Estimates, from a fitted model

Columns: ML-estimated mean atomic volume [Å³]; ML-estimated bulk modulus [GPa]; ML-estimated formation enthalpy per atom [eV/atom]; ML-estimated Debye temperature [K]; ML-estimated T_m [kelvin]
Mn4H6Se3N8O8: 12.55, 29.0, -0.61, 280, 678
MgI2O10: 16.20, 23.5, -0.46, 250, 547
Bi3MgGaS7: 23.5, 45.2, -0.65, 230, 1117
PbSiS4: 24.2, 28.6, -0.57, 200, 1031
Ba2(BO3)Cl: 19.19, 53, -3.1, 250, 1554
Ca2AuN2F: 15.62, 81, -1.4, 310, 1403
BiOCl0.87I0.13: 19.62, 50, -1.3, 190, 925
Na2Mg2P2O7F2: 11.00, 85, -3.0, 610, 1442